Surrogate-model predictions

monoclinic ZrO2, Cd_Zr-Li_Zr pair | ML-HSE06 | E_B (neutral): 1.07 eV
orthorhombic Si2N2O, nearest-neighbour pair of the Cr interstitial and the Si monovacancy | ML-estimated HSE06 (remark: shallow levels aren't counted) | transition level above valence band (-1/-2): 3.31 eV
SiC (P63mc), 0 state of Hf_C–V_C pair, 4H | ML-estimated r2SCAN | activation energy for migration: 4.9 eV
α-Al2O3, interstitial F in the first coordination shell of the Zn-on-Al substitution | ML-predicted HSE06 | binding energy associated with Zn_Al(0) + F_i(+1) → Zn_Al–F_i(+1): 0.46 eV
bulk 2H-MoS2, Sr on the Mo site paired with a W atom occupying a Mo site | ML-predicted HSE06 | binding energy (positive if they attract) (Fermi level at mid-gap): -0.01 eV
In2O3 (Ia-3), Sn(i) [+2], bixbyite | surrogate r2SCAN | long-range migration barrier: 1.37 eV
α-quartz SiO2, +3 state of F_O with a neighbouring V_O | estimated r2SCAN | migration barrier: 3.31 eV
quartz-type GeO2, interstitial Nb atoms, q = +3 | surrogate r2SCAN | migration barrier: 1.61 eV
wurtzite AlN, first-neighbour pair formed by Zn substituting for Al and a single As atom replacing N | ML-predicted HSE06 | binding energy with the Fermi level at mid-gap: 0.24 eV
InGaZnO4 (P2/m), Ga_Zn-Sc_Ga complex, an ordered alloy | ML-estimated HSE06 | equilibrium binding energy at the conduction band's bottom: 0.04 eV
o-HfO2 (Pca21), As on Hf's site next to La on Hf's site | ML-predicted HSE06 | binding energy (Fermi level at the host's own trapped hole's level): 0.46 eV
cubic ZnSe, 1NN complex of Cr at an interstitial site with a single Li atom replacing Zn | ML-predicted HSE06 | binding energy of the complex formed via Li_Zn(-1) + Cr_i(+1) → Li_Zn–Cr_i(0): 0.7 eV
CuAu-I ordered InGaAs2, first-neighbour pair formed by the O interstitial and one C atom in place of a host As atom, an ordered alloy | ML-HSE06 | binding energy of the pair in charge state -1: 0.55 eV
C (Fd-3m), Mn interstitial directly beside the O-on-C substitution | ML-predicted HSE06 | charge-neutral pair binding energy: 5.4 eV
bixbyite Y2O3, nearest-neighbour pair of one Al atom in place of a host Y atom and the Ta-on-Y substitution | ML-predicted HSE06 (remark: shallow levels aren't counted) | distance of the +3/+2 level below the conduction band: 5.25 eV
CdTe (F-43m), Te-site F with an adjacent Te vacancy carrying total charge -1, zinc-blende | ML-predicted r2SCAN | energy barrier for diffusion (excluding formation): 1.69 eV